crystal; space group; method; remark; estimated E_gap [eV]
Ca2TmNbO6; Cc; ML-r2SCAN; 4f levels left out; 4.04
Ba6Na2Ge9Pd; Cm, #8; ML-r2SCAN; -; 0.00
Y2HfIr3; P31m; ML-r2SCAN; -; 0.00
La4BiTe2S; P2/m, #10; ML-r2SCAN+rVV10; -; 0.00
Hf2Si4SnIr; R-3, #148; ML-r2SCAN; -; 0.00
LaYPt8Ge2; P6/mmm, #191; ML-r2SCAN; -; 0.00
La2CO; I4_1/amd, #141; ML-r2SCAN; -; 0.00
NiPdIrO6; P-31c, #163; ML-r2SCAN+U; -; 0.28
C18H12ClN2O2Rh; P-1, #2; ML-r2SCAN+rVV10; -; 1.86
Na3P2Br6Cl3; R-3m, #166; ML-r2SCAN+rVV10; -; 2.21
ScP3Se6; Cm; ML-r2SCAN+rVV10; -; 0.88
Y8ZnSe4S3; P-43m; ML-r2SCAN; -; 0.00
SrPd2AsP; I4mm, #107; ML-r2SCAN; -; 0.00
Ta2MoC2; Pmn21; ML-r2SCAN; -; 0.00
Y3Pd3Al8; C2/m, #12; ML-r2SCAN; -; 0.00
Ag4Ba8SbP3O4; Pm, #6; ML-r2SCAN+rVV10; -; 0.61